Estimated by a model fitted to DFT

ML-estimated HSE06 predicts that substitutional titanium on the zirconium sublattice beside a lanthanum atom occupying a hafnium site in Hf0.5Zr0.5O2 in hafnia's polar orthorhombic form, with Hf and Zr in alternate (001) planes has a fixed-charge binding energy (q = -2) of -0.01 eV.
ML-predicted HSE06 predicts that the As_Si-Ge_Si pair in diamond cubic Si (Fd-3m) has an energy lowering upon pairing, As_Si(+1) + Ge_Si(0) → As_Si–Ge_Si(+1) of -0.01 eV.
ML-predicted HSE06 gives substitutional F on the O sublattice next to substitutional Zr on the Ga sublattice in beta-Ga2O3 a complex binding energy for total charge +2 of -0.62 eV.
ML-estimated HSE06 gives Ag at a site normally held by Ga next to the Cd_Ga substitutional defect in wurtzite GaN (P63mc) a binding energy (positive if they attract) (Ag_Ga(0) + Cd_Ga(0) → Ag_Ga–Cd_Ga(0)) of 0.43 eV.